Wherever a method is named below, the value is a machine-learned estimate of what it would give, not a calculation or measurement. Some random noise has been added.

Applied to the complex formed by Sb replacing Si and an interstitial vanadium atom in zinc-blende SiGe (F-43m, an ordered alloy), surrogate DFT-HSE06 gives the pair binding energy (> 0 is attractive) for neutral defects as 0.20 eV.
For a substitutional Co impurity next to a substitutional Sb impurity in silicon, the binding energy (positive if they attract) (between neutral defects) expected from surrogate DFT-HSE06 is 1.6 eV.
Q: What is the surrogate DFT-HSE06 cumulative binding energy for the vacancy-dopant cluster PCV in diamond cubic Si (Fd-3m) (remark: all defects neutral)? A: 2.4 eV.
With the surrogate DFT-HSE06 functional, the binding energy (positive if they attract) (between neutral defects) for substitutional Fe paired with an interstitial Zr atom in diamond cubic silicon works out to 2.4 eV.
With the surrogate DFT-HSE06 functional, the binding energy (energy released on pairing) for neutral defects for S on Ge's site next to Se on Ge's site in diamond-cubic Ge (Fd-3m) works out to about 2.1 eV.
Checked the surrogate DFT-HSE06 trapping energy (energy released when the neutral cluster binds one more neutral interstitial) for the Hf_i defect trapped by a vacant site bordered by four Te in substitutional positions in diamond cubic Si (Fd-3m) and got about 0.52 eV.
Evaluating the E<sub>bind</sub> for neutral defects (positive means attraction) for the complex formed by substitutional Te and a Ru interstitial defect in α-Ge with surrogate DFT-HSE06 gives about 1.3 eV.
Result for a single AsZn2V defect in diamond cubic Si (Fd-3m, cubic), surrogate DFT-HSE06 level, total binding energy (energy released on assembling the neutral cluster from isolated neutral defects): 5.29 eV.
Note that the surrogate DFT-HSE06 E<sub>bind</sub> (neutral defects, positive = bound) for Co at an interstitial site next to Ba at the Si position in zinc-blende SiGe (ordered alloy phase) is about 2.32 eV.
With surrogate DFT-HSE06, the binding energy E$_b$ (neutral pair from neutral constituents, positive means attraction) for the $\mathrm{Zr_{i}}$–$\mathrm{Ni_{i}}$ center in diamond cubic Si (Fd-3m) is 0.9 eV.
Entry for the Ba-W pair (Ba_Si–W_Si) in Si-I: surrogate DFT-HSE06 binding energy (positive if they attract) (between neutral defects) = about 2.86 eV.
